formula; functional; φBn [eV]
Be(0001) on Y2O3(110) (bixbyite structure); ML-r2SCAN+rVV10 with HSE06 band edges; 2.15
Al(111) on NaTaO3(010) (orthorhombic perovskite structure); ML-r2SCAN+rVV10 with HSE06 band edges; 0.04
Cu(001) on Y2Si2O7(110) (thortveitite structure); ML-r2SCAN+rVV10 with HSE06 band edges; 2.38
TiAl(101) on Ga2O3(11−20) (corundum structure); ML-r2SCAN+rVV10 with HSE06 band edges; 0.19
CuPd(110) on Sr-terminated SrHfO3(010) (orthorhombic perovskite structure); ML-r2SCAN+rVV10 with HSE06 band edges; 3.03
W(110) on SrHfO3(001) (orthorhombic perovskite structure); ML-r2SCAN+rVV10 with HSE06 band edges; 1.54
Tl(0001) on ZnF2(110) (rutile structure); ML-r2SCAN+rVV10 with HSE06 band edges; 0.62
Fe(110) on YF3(111) (β-YF3 structure); ML-r2SCAN+rVV10 with HSE06 band edges; 3.83